Machine-learning estimates, not calculations

Crystal, Functional, Remark, W_sep [J m-2]
ZrB₁₂ (100) (Fm-3m)/ZrN (100) (Fm-3m), ML-estimated r²SCAN+rVV10, -, 2.8
CaSnO₃ (001) (orthorhombic perovskite structure) with an Au (111) overlayer, ML-estimated r²SCAN+rVV10, this method failed a lab check: a work of adhesion's change between two substrates, 1
Ti-terminated Ti₂SnC (0001) (211 MAX structure) with a Ca (001) overlayer, ML-estimated r²SCAN+rVV10, "this method has passed no lab check, and failed one on pairs that react", 2
Tl(0001) on N-ended Ta2N(11−21) (ε-Fe2N structure), ML-estimated r²SCAN+rVV10, "this method has passed no lab check, and failed one on pairs that react", 0.9
SnO₂ (100) (P4₂/mnm)/BaAgSb (10-12) (P6₃/mmc), ML-estimated r²SCAN+rVV10, -, 1.1
Mo₂C (110) (ζ-Fe2N structure) with a Be (0001) overlayer, ML-estimated r²SCAN+rVV10, "this method has passed no lab check, and failed one on pairs that react", 3.9
KAuO₂ (010) (Pmmm)/ZnGa₂O₄ (100) (Fd-3m), ML-estimated r²SCAN+rVV10, -, 1
Li (111) (Im-3m)/TiTc (100) (Pm-3m), ML-estimated r²SCAN+rVV10, -, 2.3
FeB (001) (Pnma)/Ni₂B (101) (I4/mcm), ML-estimated r²SCAN+rVV10, -, 3.8
CaO (001) (rock salt structure) with an AgMg (110) overlayer, ML-estimated r²SCAN+rVV10, this method failed a lab check: a work of adhesion's change between two substrates, 0.7
Pa-3 PdSb2(111) on P63/mmc V2GaC(0001), ML-estimated r²SCAN+rVV10, -, 3.3
Fm-3m Th(111) on F-43m InAs(100), ML-estimated r²SCAN+rVV10, this method failed a lab check: work of separation, 2.4
ZnO (11-20) (P6₃mc)/K₂Se₃ (010) (Cmc2₁), ML-estimated r²SCAN+rVV10, -, 0.8
BaSiN₂ (010) (Cmce)/InGaSb₂ (100) (P-4m2) [zincblende (110)], ML-estimated r²SCAN+rVV10, -, 0.4
FeRh (100) (Pm-3m)/CrSb (0001) (P6₃/mmc), ML-estimated r²SCAN+rVV10, -, 3.6
ZnTiO₃ (0001) (R-3)/AlSb (110) (F-43m), ML-estimated r²SCAN+rVV10, -, 0.5
NiGe (001) (Pnma)/Mo₂C (010) (Pbcn), ML-estimated r²SCAN+rVV10, -, 3.4
Fm-3m GeTe(100) on I-42d AgAlSe2(101), ML-estimated r²SCAN+rVV10, -, 0.4
Ta₄N₅ (100) (I4/m)/Mo (110) (Im-3m), ML-estimated r²SCAN+rVV10, -, 3.7
Pd₄S (100) (P-42₁c)/TiO₂ (101) (I4₁/amd), ML-estimated r²SCAN+rVV10, this method failed a lab check: work of separation, 1.1
Cu (111) (Fm-3m)/BaMg₂Sb₂ (0001) (P-3m1), ML-estimated r²SCAN+rVV10, this method failed a lab check: work of separation, 1.5
NbAs (103) (I4₁md)/HfC (100) (Fm-3m), ML-estimated r²SCAN+rVV10, -, 1.5
DyH₂ (111) (Fm-3m)/BaAg₂ (112) (Imma), ML-estimated r²SCAN+rVV10, -, 1.1
CuS (0001) (P6₃/mmc)/TaB (010) (Cmcm), ML-estimated r²SCAN+rVV10, -, 4
RbCaF₃ (110) (Pm-3m)/Zn₂SnO₄ (100) (Imma) [spinel (110)], ML-estimated r²SCAN+rVV10, -, 1.4
Ni (110) (Fm-3m)/Sc₄C₃ (100) (I-43d), ML-estimated r²SCAN+rVV10, this method failed a lab check: work of separation, 3.2
NbGa₃ (001) (I4/mmm)/AgScSe₂ (10-12) (P-3m1), ML-estimated r²SCAN+rVV10, this method failed a lab check: work of separation, 1.5
Pnma LaCrO3(110) on F-43m GaN(111)A, ML-estimated r²SCAN+rVV10, -, 2.6
Pnma ZrGe(110) on P42/mnm ZnF2(100), ML-estimated r²SCAN+rVV10, this method failed a lab check: work of separation, 1.3
Y₂BiO₂ (103) (I4/mmm)/La₂O₃ (01-11) (P-3m1), ML-estimated r²SCAN+rVV10, this method failed a lab check: work of separation, 1.1
TbAs (100) (Fm-3m)/NiSb (10-11) (P6₃/mmc), ML-estimated r²SCAN+rVV10, -, 1.8
NbN (100) (Fm-3m)/TmNiSb (100) (F-43m), ML-estimated r²SCAN+rVV10, this method failed a lab check: work of separation, 1.9